Estimates from a network trained on simulations for known or invented materials (not first-principles results):

F-43m SiC(110) on C2/m AlWO4(20-1) was studied in ML-r2SCAN+rVV10 with HSE06 band edges, where its valence offset (film less substrate) equals 0.60 eV.

Fm-3m GeTe(100) on C2/m Al2O3(100) was studied in ML-r2SCAN+rVV10 with HSE06 band edges, where its valence offset (film less substrate) equals 3.34 eV.

an orthorhombic BiInO3(010)/orthorhombic Ca2SnO4(010) junction, lattice match 2 was studied in ML-r2SCAN+rVV10 with HSE06 band edges, where its valence offset (film less substrate) equals 0.88 eV.

Within ML-r2SCAN+rVV10 with HSE06 band edges, P42/mnm ZnSb2O6(100) on P63/mmc MoTe2(0001) is found to have a valence offset (film less substrate) of -2.96 eV.

a tetragonal Sr3SiO5(101)/rhombohedral Ba3Nb2O8(01-15) junction was studied in ML-r2SCAN+rVV10 with HSE06 band edges, where its valence offset (film less substrate) equals 1.22 eV.

Within ML-r2SCAN+rVV10 with HSE06 band edges, a rhombohedral CdCN2(11-20)/γ-AgI(110) junction is found to have a valence offset (film less substrate) of -0.19 eV.

Pbca PdSe2(001) on P21/c NdSe2(100) was studied in ML-r2SCAN+rVV10 with HSE06 band edges (remark: 4f levels left out), where its valence offset (film less substrate) equals 0.09 eV.

Within ML-r2SCAN+rVV10 with HSE06 band edges, an orthorhombic Sr3GeO(100)/cubic BaSnO3(110) junction is found to have a valence offset (film less substrate) of 3.34 eV.

a trigonal MgO2H2(0001)/triclinic HfZrO4(101) [baddeleyite (-101)] junction was studied in ML-r2SCAN+rVV10 with HSE06 band edges, where its valence offset (film less substrate) equals -0.77 eV.

a tetragonal Si3Ge(112) [diamond structure (110)]/cubic NaF(100) junction, lattice match 2 was studied in ML-r2SCAN+rVV10 with HSE06 band edges, where its valence offset (film less substrate) equals 5.34 eV.

a TiO2(100) [P42/mnm]/tetragonal Zr3GeO8(101) junction was studied in ML-r2SCAN+rVV10 with HSE06 band edges, where its valence offset (film less substrate) equals 0.27 eV.

an orthorhombic FeSe2(101)/orthorhombic Ta3N5(001) junction was studied in ML-r2SCAN+rVV10 with HSE06 band edges, where its valence offset (film less substrate) equals 0.20 eV.

Within ML-r2SCAN+rVV10 with HSE06 band edges, Pmc21 AlGaN2(110) [wurtzite (10-10)] on Pm-3m SrZrO3(110) is found to have a valence offset (film less substrate) of 1.16 eV.

Within ML-r2SCAN+rVV10 with HSE06 band edges, a cubic BaO(100)/trigonal Cs2PtC2(10-10) junction is found to have a valence offset (film less substrate) of -1.64 eV.

Within ML-r2SCAN+rVV10 with HSE06 band edges, F-43m ScNiSb(100) on P63/mmc MoSe2(0001) is found to have a valence offset (film less substrate) of 0.99 eV.

a hexagonal SrCuAs(0001)/tetragonal TeO2(101) junction was studied in ML-r2SCAN+rVV10 with HSE06 band edges, where its valence offset (film less substrate) equals 3.24 eV.

Within ML-r2SCAN+rVV10 with HSE06 band edges, a rhombohedral NaHF2(01-12)/wurtz-stannite Cu2CdSiSe4(110) junction is found to have a valence offset (film less substrate) of -5.16 eV.

Within ML-r2SCAN+rVV10 with HSE06 band edges, a zinc-blende ZnTe(100)/cubic ZrO2(110) junction is found to have a valence offset (film less substrate) of 3.14 eV.

Within ML-r2SCAN+rVV10 with HSE06 band edges, a rhombohedral Bi2Te3(0001)/cubic KBr(100) junction, lattice match 2 is found to have a valence offset (film less substrate) of 1.39 eV.

a rock-salt MgO(100)/monoclinic BiO2(111) junction was studied in ML-r2SCAN+rVV10 with HSE06 band edges, where its valence offset (film less substrate) equals 0.69 eV.

Within ML-r2SCAN+rVV10 with HSE06 band edges, a rhombohedral BaTiO3(11-20)/orthorhombic AlGaN2(100) [wurtzite (11-20)] junction is found to have a valence offset (film less substrate) of -1.89 eV.

Fm-3m Li2Se(110) on P42/m La2Pt2O5(110) was studied in ML-r2SCAN+rVV10 with HSE06 band edges, where its valence offset (film less substrate) equals 0.08 eV.

Within ML-r2SCAN+rVV10 with HSE06 band edges, a cubic Mg3NF3(100)/cubic GaAs(110) junction is found to have a valence offset (film less substrate) of -2.12 eV.

a cubic LiBr(100)/cubic HfO2(111) junction was studied in ML-r2SCAN+rVV10 with HSE06 band edges, where its valence offset (film less substrate) equals 0.88 eV.